Estimated by a model fitted to DFT

Formula & Functional & Separation work [J/m2] \\
\hline
Pnma LaRhO3(001) on Fd-3m Co3O4(110) & surrogate r²SCAN+rVV10 & 2.66 \\
film of VTc(110) (Pm$\bar{3}$m) on HoTe(100) (Fm$\bar{3}$m) & surrogate r²SCAN+rVV10 & 2.36 \\